Approximate values from a learned model for real and hypothetical materials (not calculations).

When the (104) surface of La<sub>2</sub>MgO<sub>2</sub>Se<sub>2</sub> (P4<sub>2</sub>/nmc) is calculated with ML-r2SCAN+rVV10, the ionisation energy is 4.6 eV. We ran ML-r2SCAN meta-GGA on the (100) surface of ordered Na<sub>1.5</sub>Li<sub>0.5</sub>HfSe<sub>3</sub> (C2/m) and found that its ionisation energy is 4.9 eV. When the (0001) surface of Sr<sub>5</sub>Nb<sub>4</sub>O<sub>15</sub> (P321) is calculated with ML-r2SCAN meta-GGA, the ionisation energy is 5.4 eV. We ran ML-r2SCAN+U on the (10-10) surface of FeCoO<sub>3</sub> (P6<sub>3</sub>/mmc) and found that its ionisation energy is 5.7 eV. We ran ML-r2SCAN meta-GGA on the (112) surface of AgTcO<sub>4</sub> (I4<sub>1</sub>/a) and found that its ionisation energy is 7.4 eV. When the (010) surface of Li<sub>3</sub>Sc<sub>2</sub>FeP<sub>6</sub>O<sub>21</sub> (P2<sub>1</sub>) is calculated with ML-r2SCAN meta-GGA, the ionisation energy is 7.0 eV. We ran ML-r2SCAN meta-GGA on the (10-10) surface of AgGaO2 (P63/mmc) and found that its ionisation energy is 5.5 eV. When the (10-3) surface of CaPd<sub>2</sub>Al<sub>2</sub>O<sub>8</sub> (P-1) is calculated with ML-r2SCAN+rVV10, the ionisation energy is 6.2 eV. When the (10-10) surface of Ca<sub>2</sub>Sb<sub>2</sub>O<sub>7</sub> (P3<sub>1</sub>21) is calculated with ML-r2SCAN meta-GGA, the ionisation energy is 6.4 eV. We ran ML-r2SCAN meta-GGA on the (001) surface of Tb<sub>2</sub>Si<sub>2</sub>O<sub>7</sub> (P4<sub>1</sub>2<sub>1</sub>2) (remark: 4f levels left out) and found that its ionisation energy is 5.8 eV. When the (110) surface of Mg<sub>2</sub>SnO<sub>4</sub> (Imma) is calculated with ML-r2SCAN meta-GGA, the ionisation energy is 5.9 eV. We ran ML-r2SCAN+rVV10 on the (001) surface of MgSiN<sub>2</sub> (P-4m2) and found that its ionisation energy is 3.5 eV. When the (10-10) surface of CaPb3O4 (P-62c) is calculated with ML-r2SCAN meta-GGA, the ionisation energy is 5.1 eV. When the (100) surface of Y<sub>2</sub>ZnTe<sub>4</sub> (Pnma) is calculated with ML-r2SCAN+rVV10, the ionisation energy is 5.8 eV. When the (310) surface of ThAs<sub>4</sub>O<sub>8</sub> (C2/c) is calculated with ML-r2SCAN meta-GGA, the ionisation energy is 6.1 eV. We ran ML-r2SCAN+rVV10 on the (100) surface of Zr<sub>3</sub>B<sub>2</sub>N<sub>8</sub>O<sub>24</sub>F<sub>10</sub> (P-1) and found that its ionisation energy is 8.6 eV. We ran ML-r2SCAN meta-GGA on the (119) surface of HfB<sub>2</sub>O<sub>5</sub> (Amm2) and found that its ionisation energy is 7.3 eV. When the (10-10) surface of PdAs<sub>2</sub>O<sub>6</sub> (P-31m) is calculated with ML-r2SCAN meta-GGA, the ionisation energy is 7.7 eV. We ran ML-r2SCAN+rVV10 on the (0001) surface of KScCd2Te4 (P-3m1) and found that its ionisation energy is 2.0 eV. When the (100) surface of SrSc<sub>2</sub>TiS<sub>6</sub> (Cm) is calculated with ML-r2SCAN meta-GGA, the ionisation energy is 5.2 eV. When the (110) surface of B<sub>2</sub>BiP (I-42d) is calculated with ML-r2SCAN meta-GGA, the ionisation energy is 4.7 eV. When the (100) surface of Cs<sub>4</sub>SiTe<sub>4</sub> (P-43m) is calculated with ML-r2SCAN+rVV10, the ionisation energy is 3.5 eV. When the (11-20) surface of Zn<sub>4</sub>Ga<sub>2</sub>AsPO<sub>4</sub> (P3m1) is calculated with ML-r2SCAN+rVV10, the ionisation energy is 5.4 eV. We ran ML-r2SCAN+U+rVV10 on the (210) surface of Gd6Zr3Mo2O21 (Pnma) and found that its ionisation energy is 6.3 eV. We ran ML-DFT (PBEsol) on the (210) surface of BaSeO4 (Pnma) and found that its ionisation energy is 7.6 eV. We ran ML-r2SCAN+rVV10 on the (0001) surface of Sr2SbI (P6322) and found that its ionisation energy is 4.2 eV. We ran ML-r2SCAN meta-GGA on the (100) surface of LaTiSi<sub>2</sub>O<sub>7</sub> (C2) and found that its ionisation energy is 4.0 eV. We ran ML-r2SCAN meta-GGA on the (101) surface of CsRbPbSi (I4<sub>1</sub>/a) and found that its ionisation energy is 2.1 eV. When the (01-12) surface of Ba2Sr2MgO5 (P-3) is calculated with ML-r2SCAN meta-GGA, the ionisation energy is 3.2 eV. When the (001) surface of YO(NO<sub>3</sub>) (Pmmn) is calculated with ML-r2SCAN meta-GGA, the ionisation energy is 8.0 eV. When the (001) surface of La<sub>2</sub>PdSiO<sub>6</sub> (P2<sub>1</sub>/c) is calculated with ML-r2SCAN meta-GGA, the ionisation energy is 4.7 eV. When the (201) surface of VO(AsO<sub>4</sub>) (C2) is calculated with ML-r2SCAN meta-GGA, the ionisation energy is 8.4 eV.